Properties predicted by machine learning

Compound  Symmetry  Theory  Result
Pd3Au5  P-4m2  ML-DFT-r2SCAN  electrical resistivity at 300 K 4.08 μΩ·cm
Fm-3m Li2Te(110) on Cmc21 BaZnF4(010)  -  ML-r2SCAN+rVV10 with HSE06 band edges  valence band offset of Li2Te with respect to BaZnF4 4.98 eV
monolayer MoTe2 on Pd(110)  -  ML-r2SCAN+rVV10  unrelaxed W_sep 1.70 J/m2
calcium plumbate  Pccn  ML-DFT-r2SCAN  m_h 3.23 m₀